Estimates for ideal, clean interfaces

Calculations on Fm-3m CaF2(111) on P63/m Si3N4(0001) with surrogate r2SCAN+rVV10 yield a work of interfacial separation of 1.97 J/m2.

With surrogate r2SCAN+rVV10, we obtain for an orthorhombic NbB(111)/orthorhombic Cu2SnTe3(010) stack a work of interfacial separation of 2.01 J/m2.

With surrogate r2SCAN+rVV10, we obtain for P63/mmc Ru(10-10) on P63/mcm Ti5Si3(10-10) a work of interfacial separation of 6.01 J/m2.

Calculations on a rhombohedral MgPdF6(01-12)/HfO2(010) [Pbca] stack with surrogate r2SCAN+rVV10 yield a work of interfacial separation of 1.49 J/m2.

Calculations on a fcc Pt(100)/tetragonal TaMoN(001) stack with surrogate r2SCAN+rVV10 yield a work of interfacial separation of 3.27 J/m2.

With surrogate r2SCAN+rVV10, we obtain for a hexagonal TaS2(0001)/rhombohedral NaNO3(0001) stack (remark: this method failed a lab check: work of separation) a work of interfacial separation of 0.19 J/m2.

With surrogate r2SCAN+rVV10, we obtain for a tetragonal Ti4O5(001)/hexagonal BaNiO3(11-20) stack (remark: this method failed a lab check: work of separation) a work of interfacial separation of 2.73 J/m2.

Calculations on a cubic Tl2PtCl6(111)/hexagonal BN(0001) stack with surrogate r2SCAN+rVV10 yield a work of interfacial separation of 0.35 J/m2.

Calculations on a tetragonal MnIr(101)/orthorhombic Cu3Sn(100) stack with surrogate r2SCAN+rVV10 yield a work of interfacial separation of 3.43 J/m2.

With surrogate r2SCAN+rVV10, we obtain for R-3m MoB2(10-11) on C2/c SrGa4O7(001) (remark: this method failed a lab check: work of separation) a work of interfacial separation of 2.42 J/m2.

Calculations on a tetragonal Ni2B(101)/orthorhombic BaTiO3(100) stack with surrogate r2SCAN+rVV10 (remark: this method failed a lab check: work of separation) yield a work of interfacial separation of 1.96 J/m2.

Calculations on the Pd(111)/Ni2B(101) interface with surrogate r2SCAN+rVV10 (remark: this method has passed no lab check, and failed one on pairs that react) yield a work of separation (WoS) of 4.15 J/m2.

With surrogate r2SCAN+rVV10, we obtain for a fcc Pd(111)/GaSe(0001) [P6_3/mmc] stack (remark: this method failed a lab check: work of separation) a work of interfacial separation of 1.04 J/m2.

Calculations on I4/mcm CoSn2(110) on Cmcm ScGe(001) with surrogate r2SCAN+rVV10 yield a work of interfacial separation of 1.89 J/m2.

With surrogate r2SCAN+rVV10, we obtain for the Tl(0001)/Nb2C(0001) interface (remark: this method has passed no lab check, and failed one on pairs that react) a work of separation (WoS) of 2.35 J/m2.

Calculations on a cubic ZrRu(110)/orthorhombic PdSi(111) stack with surrogate r2SCAN+rVV10 yield a work of interfacial separation of 3.86 J/m2.

Calculations on the Zn(0001)/Bi2O3(010) interface with surrogate r2SCAN+rVV10 (remark: this method failed a lab check: a work of adhesion's change between two substrates) yield a work of separation (WoS) of 0.53 J/m2.

With surrogate r2SCAN+rVV10, we obtain for Zn(0001) on NiSi2(111) (fluorite structure) (remark: this method has passed no lab check, and failed one on pairs that react) a work of separation (WoS) of 1.65 J/m2.

With surrogate r2SCAN+rVV10, we obtain for a hexagonal La10Si8O3(10-10)/hexagonal Dy(10-10) stack a work of interfacial separation of 1.92 J/m2.

With surrogate r2SCAN+rVV10, we obtain for I4/mcm Hf2Ge(112) on Pm-3m TiIr3(111) a work of interfacial separation of 4.69 J/m2.

With surrogate r2SCAN+rVV10, we obtain for Pm-3m MgAu(100) on Amm2 La4O4Se3(110) (remark: this method failed a lab check: work of separation) a work of interfacial separation of 1.86 J/m2.

Calculations on a rhombohedral Ti5Al2C3(0001)/tetragonal ZnGeAs2(110) stack with surrogate r2SCAN+rVV10 (remark: this method failed a lab check: work of separation) yield a work of interfacial separation of 3.12 J/m2.

Calculations on an α-Ti3SiC2(0001)/trigonal SrMg2Bi2(0001) stack with surrogate r2SCAN+rVV10 (remark: this method failed a lab check: work of separation) yield a work of interfacial separation of 2.18 J/m2.

Calculations on a cubic ScAl3(100)/monoclinic SrAl4O7(110) stack with surrogate r2SCAN+rVV10 (remark: this method failed a lab check: work of separation) yield a work of interfacial separation of 1.63 J/m2.